Learned estimates of DFT results for known or invented materials (not first-principles results)

[ML-HSE] Al2ZrO5 [Cmcm], (100) surface, from the bulk band edges: ionization energy = 7.2 eV